Estimates from a network trained on simulations for real and hypothetical materials (not calculations)

P63/mmc Mg(10-10) on I4/mmm BaO2(001) | ML-r2SCAN+rVV10 with HSE06 band edges (remark: this method failed a lab check) | electron barrier: 1.19 eV
Y5Si3 on BAs(110) | ML-DFT-r2SCAN | interface energy: -0.60 J/m²
CrMnLa₂O₆ (P1̄, No. 2) | ML-DFT-HSE06 | estimated band gap: 2.51 eV
LiAs7RhF27 (P4/mbm) | ML-DFT-r2SCAN | mean electron effective mass: 7.4 m_e
CoScAs (Pnma, No. 62) | ML-DFT-r2SCAN | mean linear thermal expansion at 300 K: 11.9 ppm/K
SnAlF₇ (C222₁, No. 20) | ML-DFT-r2SCAN | formation energy: -3.16 eV/atom
amorphous 56.2Al₂O₃·32.8SiO₂·10.9TiO₂ | ML-DFT-r2SCAN (remark: a learned potential made the glass) | formation energy: -3.08 eV/atom
TaSb₂ (101̄) (C2/m) on top of Bi₂O₂Se (103) (I4/mmm) | ML-r2SCAN+rVV10 with HSE06 band edges (remark: this method failed a lab check) | electron barrier: -0.34 eV